Fe3Ni4Al (space group I4/mmm), (112) surface | ML-r²SCAN | work function: 4.41 eV
Ti3AlC2(0001) (P63/mmc)/Sr2B2O5(001) (P21/c) contact | ML-r²SCAN+rVV10 with HSE06 band edges (remark: this method failed a lab check) | Schottky barrier height for electrons: 0.85 eV
O6 Pu1 Ra2 Y1 (space group Fm-3m) | ML-HSE | predicted band gap: 3.21 eV
Pnma IrGe(011) on P63mc BN(11-20) | ML-r²SCAN+rVV10 (remark: this method failed a lab check) | work of separation (WoS): 0.83 J/m^2